# Neural-network predictions for known or invented materials

With ML-r2SCAN, we obtain for Ta2AlC on ZnO(10-10) an interfacial energy γ of -1.7 J m-2.

Calculations on Hf5Si3 on a silicon(001) substrate with ML-r2SCAN yield an interfacial energy γ of 1.0 J m-2.

With ML-r2SCAN, we obtain for Nb4N5 on 3C-SiC(110) an interfacial energy γ of 2.2 J m-2.

Calculations on ZrW2 on a silicon(111) substrate with ML-r2SCAN yield an interfacial energy γ of -0.1 J m-2.

With ML-r2SCAN, we obtain for palladium on a silicon(110) substrate an interfacial energy γ of -4.2 J m-2.

With ML-r2SCAN, we obtain for dinickel phosphide on a diamond(001) substrate an interfacial energy γ of 3.7 J m-2.

With ML-r2SCAN, we obtain for Ag3Sn on a gallium nitride (0001) substrate an interfacial energy γ of 1.4 J m-2.

Calculations on titanium monoboride on a germanium(110) substrate with ML-r2SCAN yield an interfacial energy γ of 1.2 J m-2.

Calculations on VIr on CdZnTe2(001) with ML-r2SCAN yield an interfacial energy γ of 1.4 J m-2.

With ML-r2SCAN, we obtain for HfGa3 on a cadmium selenide (0001) substrate an interfacial energy γ of 0.4 J m-2.

With ML-r2SCAN, we obtain for hafnium on a SiGe(001) substrate an interfacial energy γ of -1.0 J m-2.

With ML-r2SCAN, we obtain for Ti3Rh5 on an InGaP2(001) substrate an interfacial energy γ of 0.4 J m-2.

Calculations on Ni2Ga3 on a zinc sulfide (110) substrate with ML-r2SCAN yield an interfacial energy γ of 1.2 J m-2.

Calculations on IrGa on an aluminum nitride (0001) substrate with ML-r2SCAN yield an interfacial energy γ of 1.7 J m-2.

With ML-r2SCAN, we obtain for ditantalum boride on an α-Ga2O3(0001) substrate an interfacial energy γ of -1.1 J m-2.

With ML-r2SCAN, we obtain for titanium monosilicide on a c-BN(110) substrate an interfacial energy γ of 2.9 J m-2.

With ML-r2SCAN, we obtain for titanium monoselenide on a 6H-SiC(000-1) substrate an interfacial energy γ of 1.9 J m-2.

Calculations on Nb4N5 on an aluminum arsenide (001) substrate with ML-r2SCAN yield an interfacial energy γ of 1.3 J m-2.

Calculations on ScNi on a H-terminated diamond(110) substrate with ML-r2SCAN yield an interfacial energy γ of 0.5 J m-2.

With ML-r2SCAN, we obtain for PtBi on Si(111), with segregated Er an interfacial energy γ of -0.6 J m-2.

Calculations on zirconium digermanide on a H-terminated diamond(001) substrate with ML-r2SCAN yield an interfacial energy γ of 1.4 J m-2.

Calculations on PtCoO2 on an AlGaAs2(001) substrate with ML-r2SCAN yield an interfacial energy γ of -3.2 J m-2.

Calculations on NbAu2 on SiGe(001) with ML-r2SCAN yield an interfacial energy γ of 1.0 J m-2.

With ML-r2SCAN, we obtain for TiIr3 on a gallium phosphide (110) substrate an interfacial energy γ of 0.6 J m-2.